Estimated by a model fitted to DFT

formula & symmetry & system & method & remark & result \\
\hline
monoclinic HfO2 & - & N on O's site next to N on O's site & ML-HSE06 & shallow levels aren't counted & thermodynamic charge transition level (+4/+3) from the valence band 1.28 eV \\
4H-SiC & P63mc & Be_i-Fe_i pair & ML-estimated HSE06 & - & energy released by the reaction Be_i(0) + Fe_i(+1) → Be_i–Fe_i(+1) 0.9 eV \\
α-Al2O3 & - & H interstitial in the first coordination shell of K at an interstitial site & ML-predicted HSE06 & - & fixed-charge binding energy for H_i(+1) + K_i(+1) → H_i–K_i(+2) -0.1 eV \\
monoclinic ZrO2 & P21/c & Ni at an interstitial site paired with an interstitial Ni atom at nearest-neighbour distance & estimated HSE06 & - & complex binding energy for total charge +3 -0.17 eV \\
wurtzite GaN & P63mc & Ba in place of one Ga atom next to substitutional Ca on the Ga sublattice & ML-HSE06 & - & energy released by the reaction Ba_Ga(0) + Ca_Ga(-1) → Ba_Ga–Ca_Ga(-1) 0.31 eV \\